# Machine-learning estimates for possibly hypothetical materials (not first-principles results)

With ML-r²SCAN, we obtain for Ni4Mg2O3 (#64) a predicted bandgap of 0.00 eV.
With ML-r2SCAN+rVV10, we obtain for ordered FrK0.5Na0.5TeAs (#62) a predicted bandgap of 1.36 eV.